Estimates from a network trained on simulations for possibly hypothetical materials

GdLiFr2I6 [Fm-3m] | ML-r2SCAN+rVV10 | vibrational free energy (1000 K) -623 meV/atom
Ba5S4Se [Immm] | ML-r2SCAN+rVV10 | vibrational free energy (1000 K) -467 meV/atom
ordered DySe0.25S0.75 [P63/mmc] | ML-r2SCAN+rVV10 | vibrational free energy (1000 K) -402 meV/atom
ScF3 [P-3c1] | ML-DFT (r2SCAN) | vibrational free energy (1000 K) -266 meV/atom
NbS3 [P21/m] | ML-r2SCAN+rVV10 | vibrational free energy (1000 K) -282 meV/atom
RuO5P [C2/c] | ML-DFT (r2SCAN) | vibrational free energy (1000 K) -142 meV/atom
CrZrSi2O7 [Cmc21] | ML-r2SCAN+U | vibrational free energy (1000 K) -156 meV/atom
Ba6Ca3Sc2Au4O18 [P21/m] | ML-DFT (r2SCAN) | vibrational free energy (1000 K) -291 meV/atom
Tl6Mg3CaRb2Si4O16 [Pc] | ML-DFT (r2SCAN) | vibrational free energy (1000 K) -293 meV/atom
AlNaO2 [P63/mmc] | ML-DFT (r2SCAN) | vibrational free energy (1000 K) -151 meV/atom
SbI3 [R-3] | ML-r2SCAN+rVV10 | vibrational free energy (1000 K) -608 meV/atom
RuMg2H6 [Fm-3m] | ML-DFT (r2SCAN) | vibrational free energy (1000 K) -25 meV/atom
IrBaAs4 [Pmma] | ML-DFT (r2SCAN) | vibrational free energy (1000 K) -432 meV/atom
Zn4OSe2S [I-42m] | ML-DFT (r2SCAN) | vibrational free energy (1000 K) -364 meV/atom
In2CaBa2As4 [C2/m] | ML-r2SCAN+rVV10 | vibrational free energy (1000 K) -482 meV/atom
Cu2Se2O5Br2 [P-4] | ML-DFT (r2SCAN) | vibrational free energy (1000 K) -316 meV/atom